Estimates, from a fitted model

# ML-estimated thermal conductivity κ [W/(m K)]; ML-estimated atomic volume [Å³/atom]
Cd1 Sb4 Sc2 Se4 Te6, 0.67 28.7
N2 Ni1 Si1, 25.4 9.63
Ag1 Hg2 In1 S4, 0.82 24.7
S2 Tl1 Y1, 1.46 25.7
Cs3Sb0.7Bi1.3Cl9, 0.300 33.5
Ge2 Nd2 O7, 2.21 13.26
tetragonal Sr0.9Mg0.1Cu1.75P2 (I4/mmm), 16.8 17.18
Au1 Sn1 V2, 4.91 16.40
Eu1 F4 Rb1, 2.41 16.93
B1 F1 Mg2 N2, 6.7 11.43
H2 O2 Sr1, 8.1 11.96
Ag4 Ge7 S16, 1.06 21.9
Br10 Cr2 Cs3 K1, 0.486 33.8
Ti0.4Zr0.6CoSb, 12.1 17.97
Ho3 La1 Te6, 0.84 31.9
TbScS3, 1.50 21.0
cubic Mg2Sn0.06Si0.94 (Fm-3m), 5.4 21.7
Tl2GeSe3, 0.407 29.0
Ge1 Sb2, 8.8 27.1
TlSc5S8 (C2/m), 1.91 21.6
Se6 V5, 3.08 17.82
Si0.4Ge0.6O2, 8.7 12.95
I3 Nd3 O6 W1, 1.26 19.93
Zn0.44Hg0.56Te, 1.10 31.0